KRbZn2I5Cl [P21212] was studied in ML-r²SCAN+SOC, where its electronic band gap at the r2SCAN+SOC level equals 3.27 eV.

Within ML-r2SCAN meta-GGA, DyRuSi2 [Immm] is found to have a cohesion energy of 5.83 eV atom⁻¹.

Within ML-r2SCAN meta-GGA, tetragonal Au₅Mn₄Rh intermetallic [P4/mmm, No. 123] is found to have a DOS at the Fermi level of 0.398 per eV per atom.

Within ML-r2SCAN meta-GGA, Ta2Nb4O15 [I-42d] is found to have a Poisson's ratio ν of 0.334.

Mg2Ti4ZnIn2O12 [P4122] was studied in ML-r2SCAN meta-GGA, where its maximum thickness-shear electromechanical coupling coefficient k² equals 0.1 %.

a-Fe-B-Y-Ni (11 at.% B, 8 at.% Y and 5 at.% Ni, balance Fe) was studied in ML-r2SCAN meta-GGA (remark: a learned potential made the glass), where its average distance between bonded atoms equals 2.599 Å.

rhombohedral BaAg₂Al intermetallic [R3̄m, No. 166] was studied in ML-r2SCAN meta-GGA, where its absorptive part ε_2 of the complex permittivity for 633 nm light equals 7.7.

Within ML-r²SCAN+U and HSE06, MgMo2O6 [Pmn21] is found to have a largest piezoelectric shear constant d of 34 pC/N.